Values estimated by a neural network for known or invented materials (not calculations):

According to ML-r²SCAN+rVV10, tetragonal Sn2SbSe (space group P4/mmm, tetragonal) has a theoretical density of 6.56 g/cc. At the ML-DFT-r2SCAN level, the orthorhombic Mg3Sn2O7(110) surface (space group Cmc2_1, orthorhombic) shows an energy of occupied surface states above the valence band maximum of 0.88 eV. According to ML-DFT-HSE06, triclinic KBa7Cu4(AsO4)7(SeO4) (space group P-1, triclinic) has an energy of the lowest non-ferromagnetic order relative to the ferromagnetic state of -6 meV per magnetic atom. According to ML-DFT-r2SCAN, Hf3TiNb4Zn4 (space group Imm2) has an absorption cross section per unit volume of a small sphere in water from 400 to 700 nm of 13.2 μm²/μm³.